1. gadolinium tungstate (Gd2W3O12) in Pbcn, W on the Gd site (WGd): ML-r²SCAN with HSE06 band edges (remark: further charges may be stable) (+/0) CTL above the VBM 3.8 eV